Rough figures, taken from calculations and perturbed at random

At the approximate HSE level, an Y-for-Hf substitution neighboring a Zr-for-Hf substitution in monoclinic HfO2 (remark: the host may rearrange around Y_Hf(+1)) shows a complex binding energy for Y_Hf[1+] + Zr_Hf[0] ⇌ (Y_Hf-Zr_Hf)[1+] (energy cost of separating the pair) of 0.13 eV.
At the approximate HSE level, S on As's site next to Sn on Ga's site in zinc-blende GaAs (F-43m) shows a complex binding energy for S_As[1+] + Sn_Ga[1+] ⇌ (S_As-Sn_Ga)[2+] (energy cost of separating the pair) of -0.88 eV.
At the approximate HSE level, a S-for-O substitution neighboring a K interstitial defect in α-quartz SiO2 (remark: the host may rearrange around S_O–K_i(0)) shows a complex binding energy for neutral pair from neutral constituents (energy cost of separating the pair) of 0.51 eV.
At the approximate HSE level, a Ga-for-Al substitution neighboring a Mg-for-Al substitution in alpha-Al2O3 (R-3c) shows a complex binding energy for Ga_Al[1+] + Mg_Al[1+] ⇌ (Ga_Al-Mg_Al)[2+] (energy cost of separating the pair) of 0.25 eV.
At the approximate HSE level, an O-for-P substitution neighboring a H interstitial defect in zinc blende GaP (F-43m) shows a complex binding energy for neutral pair from neutral constituents (energy cost of separating the pair) of 1.96 eV.
At the approximate HSE level, a La-for-Ca substitution neighboring an Y-for-Ca substitution in fluorite CaF2 shows a complex binding energy for La_Ca[0] + Y_Ca[1+] ⇌ (La_Ca-Y_Ca)[1+] (energy cost of separating the pair) of 0.16 eV.
According to approximate HSE, Si on N's site next to Ti on Si's site in beta-Si3N4 (P63/m) has a complex binding energy for Si_N[1+] + Ti_Si[0] ⇌ (Si_N-Ti_Si)[1+] (energy cost of separating the pair) of 0.62 eV.
At the approximate HSE level, a C-for-O substitution neighboring a Ge-for-Ga substitution in monoclinic Ga2O3 shows a complex binding energy for C_O[1-] + Ge_Ga[1+] ⇌ (C_O-Ge_Ga)[0] (energy cost of separating the pair) of 0.73 eV.
At the approximate HSE level, Sr on Zr's site next to a vacancy of O in monoclinic ZrO2 (P21/c) shows a complex binding energy for Sr_Zr[2-] + Va_O[2+] ⇌ (Sr_Zr-Va_O)[0] (energy cost of separating the pair) of 1.87 eV.
At the approximate HSE level, Ti on Hf's site next to Y on Zr's site in HfZrO4 (Pc) (an ordered alloy) (remark: the host may rearrange around Ti_Hf–Y_Zr(+1)) shows a complex binding energy for Ti_Hf[1+] + Y_Zr[0] ⇌ (Ti_Hf-Y_Zr)[1+] (energy cost of separating the pair) of 0.14 eV.
According to approximate HSE, a Hf-for-La substitution neighboring a Si-for-La substitution in hexagonal La2O3 (P-3m1) (remark: the host may rearrange around Hf_La–Si_La(+5)) has a complex binding energy for Fermi level at the host's own trapped hole's level (energy cost of separating the pair) of 0.93 eV.
According to approximate HSE, a F-for-O substitution neighboring a vacant Mg site in Mg1 O1 (Fm-3m) has a complex binding energy for F_O[1+] + Va_Mg[1-] ⇌ (F_O-Va_Mg)[0] (energy cost of separating the pair) of 0.81 eV.